ML estimates.

formula  symmetry  system  functional  remark  result
YHf2Zr2FeSn2  P-3m1, no. 164  -  ML-r2SCAN  -  plasma frequency 2.45 eV
Y6ZnGe2S14  P3  (0001) surface, from the bulk band edges  ML-r2SCAN  -  ionization potential 6.01 eV
Na2Ac2Zr3O10  Imm2, no. 44  -  ML-r2SCAN  -  bulk modulus 124 GPa
CoGa4N5  P-4m2, no. 115  (001)-oriented surface  ML-r2SCAN  -  surface energy 1.97 J/m2
amorphous SiO2 covered by Ag  -  -  ML-r2SCAN  a learned potential made the glass; this method failed a lab check  effective work function 3.95 eV
interface between Pb (001) and LaPO4 (010)  -  -  ML-r2SCAN+rVV10 with HSE06 band edges  -  electron barrier 3.39 eV
Na2MnBr2Cl2  Cmmm, no. 65  -  ML-r2SCAN+U  -  hole mass 2.89 m_e
Ba4GeSiO8  Pmc2_1, no. 26  (010)-oriented surface, from the bulk band edges  ML-r2SCAN+rVV10  -  ionization potential 3.79 eV